Values estimated by a neural network for real and hypothetical materials:

Ag1 Ge1 Li1 O2 (Iba2) by ML-r²SCAN and r²SCAN+rVV10 => electronic permittivity 5.54